monolayer PtS2 on Os(0001); ML-r²SCAN+rVV10; W$_{ad}$ (unrelaxed) 1.91 J/m²
barium tin germanide (Ba$_{3}$Sn$_{4}$Ge$_{2}$) (P$\bar{3}$m1), (01$\bar{1}$3) facet; ML-RPBE; H$_{2}$O adsorption energy (RPBE) -0.51 eV
melt-quenched amorphous B$_{0.6}$N$_{0.4}$:H (35 at.% H, 1.988 g/cc); ML-r²SCAN+rVV10 (remark: a learned potential made the glass); E$_{form}$ -0.48 eV/atom
C$_{12}$H$_{10}$ClN$_{3}$O$_{4}$ (P$\bar{1}$); ML-r2SCAN; formation energy -0.18 eV/atom
P42/nmc HfO2(001) on I-42d AgGaTe2(110); ML-r²SCAN+rVV10 (remark: this method failed a lab check); work of separation 0.50 J/m²
melt-quenched amorphous AlHfZrSiON (14.2 at.% Al, 10.1 at.% Hf, 9.6 at.% Zr, 8 at.% Si, 20.9 at.% O and 37.2 at.% N); ML-r²SCAN with HSE06's shift (remark: a learned potential made the glass; this method failed a lab check); predicted E$_{g}$ (Tauc) 3.44 eV
mercury cadmium selenide (HgCd$_{2}$Se$_{3}$) (Cc); ML-r²SCAN+rVV10; isotopically pure average lattice thermal conductivity at 300 K (r2SCAN, BTE) 0.72 W/m-K
TiPt$_{8}$/Ge (110) interface; ML-r2SCAN; interface energy per unit area -0.40 J/m²
crystalline ZnTiN$_{2}$ gate electrode on amorphous HfO$_{2}$; ML-r2SCAN (remark: a learned potential made the glass; this method failed a lab check); effective work function 4.10 eV
Sr (10$\bar{1}$0) (P6$_{3}$/mmc) contact on Sb$_{2}$S$_{3}$ (100) (Pnma); ML-r²SCAN+rVV10 with HSE06 band edges (remark: this method failed a lab check); n-type Schottky barrier 0.36 eV
holmium aluminum cadmium selenide (HoAl$_{3}$Cd$_{4}$Se$_{10}$) (P3m1); ML-HSE06 (remark: 4f levels left out); predicted E$_{gap}$ 1.48 eV
C$_{8}$H$_{8}$N$_{2}$Na$_{2}$O$_{14}$U (P$\bar{1}$), temp. 300 K; ML-r2SCAN; k$_{L}$ (no isotope scattering) 1.16 W/m-K